At the ML-r²SCAN level, Ni at infinite dilution in cubic Cr (Im-3m, #229) shows a solution energy referenced to the solute's elemental chemical potential of 0.5 eV. According to ML-r2SCAN+rVV10, the (001) surface of tetragonal HfF4 (I4/mmm, #139) has an ionization potential (IP) of 10.3 eV. According to ML-PBEsol, the (110) surface of tetragonal ThCu2 (I41/amd, #141) has a surface formation energy of 1.5 J m⁻². At the ML-HSE06 level, the (0001) surface of trigonal Ag2GaCrO4 (P-3m1, #164) (from the bulk band edges) shows an ionization potential (IP) of 4.7 eV.